Properties predicted by machine learning for real and hypothetical materials (not first-principles results):

ML-r²SCAN run on interface between Sr3Re and ZrO2 (remark: a learned potential made the glass; this method failed a lab check) finished: effective work function = 3.54 eV
ML-r²SCAN run on interface between crystalline TiWC2 and ZrO2 (remark: a learned potential made the glass; this method failed a lab check) finished: effective work function = 4.11 eV
ML-r²SCAN run on Ta3Ir on amorphous HfO2 (remark: a learned potential made the glass; this method failed a lab check) finished: effective work function = 3.77 eV
ML-r²SCAN run on interface between crystalline HfN and ZrO2, with 4.5 interfacial O atoms per nm² (remark: a learned potential made the glass; this method failed a lab check) finished: effective work function = 3.67 eV
ML-r²SCAN run on crystalline AlNb on amorphous ZrO2 (remark: a learned potential made the glass; this method failed a lab check) finished: effective work function = 3.71 eV
ML-r²SCAN run on interface between crystalline HfTiC2 and HfO2, with 2 interfacial O atoms per nm² (remark: a learned potential made the glass; this method failed a lab check) finished: effective work function = 3.82 eV
ML-r²SCAN run on interface between crystalline Ta3VC4 and Al2O3, with 7 interfacial O atoms per nm² (remark: a learned potential made the glass; this method failed a lab check) finished: effective work function = 4.49 eV
ML-r²SCAN run on interface between crystalline Mo3TiC4 and ZrO2 (remark: a learned potential made the glass; this method failed a lab check) finished: effective work function = 4.24 eV